Surrogate-model predictions

compound & functional & remark & result \\
\hline
K(110)/Ti-terminated Ti$_{3}$AlC$_{2}$(0001) stack & surrogate r²SCAN+rVV10 & this method has passed no lab check, and failed one on pairs that react & interface separation energy 0.85 J/m² \\
Cmce CoGe2(110) on Fm-3m HfO2(111) & surrogate r²SCAN+rVV10 & this method failed a lab check: work of separation & work of separation per unit area 1 J/m² \\